Estimates, from a fitted model

# ML-estimated bandgap [eV]; ML-estimated modulus of compression [gigapascals]; ML-estimated atomic volume Ω [Å³]
LuBr3 5.25 17.7 33.2
Cu1.9665Ag0.1035Zn1.06Ge0.86Si0.1Se4 1.44 67 21.8
BaSnS3 1.69 53 24.7
K2Ce(VO4)2 2.16 47.1 16.27
B0.7O0.3 2.92 159 8.02
BaMn0.8Cu0.2F4 3.76 57 15.27
Li4AlPO6 7.55 76 9.84
K3BiSe2.75O0.25 1.79 16.3 32.8
Co0.01Zn0.99O 3.33 142 12.03
EuCdSiS4 2.64 46.4 23.4
KTmSe4 1.69 35.5 26.9
Cr6Se2O15 2.42 171 10.49
Cs5PbBr9 3.05 10.8 42.7
Cu1.86Li0.14SnS3 1.03 65 20.2
Cu7HgP3S12 (P21/c) 2.02 73 18.52
Sr3EuFe4O12 0.87 156 11.77
ZrZnN2 2.52 174 12.35
CuGaS0.19Se1.81 1.71 70 21.4
CuGa0.3Cr0.7O2 2.93 164 10.96
Cd3AgSbS6 2.00 39.9 23.5
LiDySe2 2.68 43.6 23.3
Si0.04Ge0.96As 0.92 38.3 22.9
Cs4Te(PbI4)3 1.53 12.0 46.2
EuY2S4 1.89 72 23.5
Cs3B7O12 6.85 34.1 14.06
Cu11S26P6 2.12 51 19.34
Sn0.15Ge0.85P3 1.26 41.6 19.64
Ba2Mn(PO2)6 4.10 45.3 14.72
K2NbCuAs4 1.21 26.8 26.8
DyAgS2 2.45 63 22.5
PBrPb2O3 (Pnma) 3.44 31.2 19.42
YbV2La0.06Bi0.94O8 2.72 103 13.67